Learned estimates of DFT results for known or invented materials (not calculations).

| Formula | Symmetry | System | Theory | Migration barrier [eV] |
|---|---|---|---|---|
| rhombohedral RhLaCa3O6 | No. 167 | vacancy-mediated calcium self-diffusion, ion charge: 2, path: the easiest | ML-HSE06 on a learned potential's paths | 1.25 |
| monoclinic Li2SeO3 | No. 14 | vacancy-mediated lithium self-diffusion, ion charge: 1, path: the easiest | ML-r2SCAN on a learned potential's paths | 0.53 |
| orthorhombic SnSe | No. 62 | interstitial tin (Sn_{i}) diffusion, ion charge: 2, path: the easiest | ML-HSE06 on a learned potential's paths | 0.23 |
| orthorhombic Nb8C | No. 31 | interstitial carbon (C_{i}) diffusion, path: the easiest | ML-r2SCAN on a learned potential's paths | 1.31 |
| tetragonal Zn6SrBa2O12 | No. 141 | interstitial oxygen (O_{i}) diffusion, ion charge: -2, path: the easiest | ML-r2SCAN+U on a learned potential's paths | 1.07 |
| tetragonal Mn4IrNi2 | No. 139 | interstitial manganese (Mn_{i}) diffusion, path: the easiest | ML-r2SCAN on a learned potential's paths | 0.74 |
| grossite Al4CaO7 | - | vacancy-mediated calcium self-diffusion, ion charge: 2, path: the easiest | ML-r2SCAN on a learned potential's paths | 3.15 |
| wurtzite-stannite SnZnCu2Se4 | - | vacancy-mediated copper self-diffusion, ion charge: 1, path: the easiest | ML-HSE06 on a learned potential's paths | 0.98 |